Estimates for ideal, clean interfaces

film of hexagonal Ru$_{2}$B$_{3}$(10$\bar{1}$2) on cubic AgBr(100) by ML-estimated r²SCAN+rVV10 (remark: this method failed a lab check: work of separation) → work of separation 1.49 J/m^2